Machine-learning estimates, not calculations

{"compound": "monoclinic zirconium dioxide", "space_group": "P2₁/c", "system": "defect pair of boron incorporated on the zirconium sublattice and tantalum incorporated on the zirconium sublattice", "method": "estimated HSE06 hybrid DFT", "Eb (positive = bound) for Fermi level at the host's own trapped hole's level [eV]": -0.06}